According to ML-r2SCAN+U shifted to the HSE06 gap, MoNiO3 in P21/c has an absorption coefficient at 589 nm from direct transitions of 13.6 per μm.
According to ML-r2SCAN, GaPd$_{3}$Sr$_{2}$Ge$_{4}$ in P$\bar{4}$m2 has a volume-normalized absorption cross section of a small nanosphere in water (400–700 nm) of 25.8 μm²/μm³.